Estimates for ideal, clean interfaces

ML-estimated r²SCAN+rVV10 predicts that P63/mmc Pt2B(10-10) on C2/m TaSb2(20-1) has a work of separation (WoS) of 1.9 J/m2.
ML-estimated r²SCAN+rVV10 predicts that P6/mmm SrPd$_{5}$ (11$\bar{2}$1)/P6$_{3}$/mmc Zn (0001) has a work of separation (WoS) of 2.9 J/m2.
ML-estimated r²SCAN+rVV10 gives P4/mmm TaRu (101)/R$\bar{3}$m Bi (0001) a work of separation (WoS) of 1.8 J/m2.
ML-estimated r²SCAN+rVV10 gives F$\bar{4}$3m CuCl (100)/I4/mmm K$_{2}$HgO$_{2}$ (001) a work of separation (WoS) of 0.5 J/m2.
ML-estimated r²SCAN+rVV10 predicts that P4$_{2}$/mnm TiO$_{2}$ (100)/Pmn2$_{1}$ Cu$_{2}$CdSiS$_{4}$ (010) has a work of separation (WoS) of 0.3 J/m2.
ML-estimated r²SCAN+rVV10 gives Fm$\bar{3}$m Co$_{2}$MnGa (100)/Pm$\bar{3}$m NiAl (110) a work of separation (WoS) of 4 J/m2.
ML-estimated r²SCAN+rVV10 gives P$\bar{3}$m1 HfTe$_{2}$ (0001)/Fm$\bar{3}$m Li$_{2}$Te (111) (remark: this method failed a lab check: work of separation) a work of separation (WoS) of 0.3 J/m2.
ML-estimated r²SCAN+rVV10 predicts that Cmcm Hf3AlN(021) on P-31m Ta2N(10-10) has a work of separation (WoS) of 4 J/m2.
ML-estimated r²SCAN+rVV10 predicts that Pt (001) on top of AlF$_{3}$ (11$\bar{2}$0) (rhombohedral trifluoride structure) (remark: this method failed a lab check: a work of adhesion's change between two substrates) has an interfacial cleavage energy of 0.3 J/m2.
ML-estimated r²SCAN+rVV10 predicts that F$\bar{4}$3m SiC (110)/I4/mmm Sr$_{4}$P$_{2}$O (001) has a work of separation (WoS) of 1.1 J/m2.
ML-estimated r²SCAN+rVV10 gives P4$_{2}$/n Nb$_{3}$Si (110)/P6$_{3}$/mmc Ti$_{3}$Al (0001) a work of separation (WoS) of 4.4 J/m2.
ML-estimated r²SCAN+rVV10 predicts that P6$_{3}$/mmc Pm (0001)/Fm$\bar{3}$m NdTe (100) has a work of separation (WoS) of 1.7 J/m2.
ML-estimated r²SCAN+rVV10 gives Pm-3m MgPd(111) on P-3m1 ZrTe2(0001) a work of separation (WoS) of 1.2 J/m2.
ML-estimated r²SCAN+rVV10 predicts that Pm$\bar{3}$m ZrIr$_{3}$ (111)/C2/m MgV$_{2}$O$_{6}$ (001) (remark: this method failed a lab check: work of separation) has a work of separation (WoS) of 1.7 J/m2.
ML-estimated r²SCAN+rVV10 gives Pnnm CrB$_{4}$ (100)/Fm$\bar{3}$m MnO (100) (remark: this method failed a lab check: work of separation) a work of separation (WoS) of 2.3 J/m2.
ML-estimated r²SCAN+rVV10 predicts that I$\bar{4}$3d Y$_{2}$C$_{3}$ (110)/Fm$\bar{3}$m PbF$_{2}$ (110) (remark: this method failed a lab check: work of separation) has a work of separation (WoS) of 2.4 J/m2.
ML-estimated r²SCAN+rVV10 predicts that I4/mmm KAgO (101)/P$\bar{3}$m1 Ag$_{2}$BaS$_{2}$ (0001) has a work of separation (WoS) of 0.7 J/m2.
ML-estimated r²SCAN+rVV10 gives P4/mmm Ba$_{2}$Nb$_{5}$O$_{9}$ (001)/Pbam PbZrO$_{3}$ (001) (remark: this method failed a lab check: work of separation) a work of separation (WoS) of 2.6 J/m2.
ML-estimated r²SCAN+rVV10 gives P$\bar{6}$m2 TaN (10$\bar{1}$1)/P$\bar{3}$m1 SrZn$_{2}$As$_{2}$ (0001) (remark: this method failed a lab check: work of separation) a work of separation (WoS) of 2.4 J/m2.
ML-estimated r²SCAN+rVV10 predicts that Pm-3m YAg(100) on Pnma CsPbBr3(010) (remark: this method failed a lab check: work of separation) has a work of separation (WoS) of 1.8 J/m2.
ML-estimated r²SCAN+rVV10 predicts that P2$_{1}$3 CoSi (100)/I4/mmm WSi$_{2}$ (001) has a work of separation (WoS) of 4.1 J/m2.
ML-estimated r²SCAN+rVV10 gives P63/mcm Zr5Si3(0001) on P6222 NbSi2(0001) a work of separation (WoS) of 4 J/m2.
ML-estimated r²SCAN+rVV10 predicts that Pm$\bar{3}$m Ni$_{3}$Ge (110)/P4$_{2}$/nmc ZrO$_{2}$ (001) (remark: this method failed a lab check: work of separation) has a work of separation (WoS) of 1.8 J/m2.
ML-estimated r²SCAN+rVV10 gives P4$_{2}$/mnm SnO$_{2}$ (100)/Fd$\bar{3}$m CoAl$_{2}$O$_{4}$ (110) a work of separation (WoS) of 2.3 J/m2.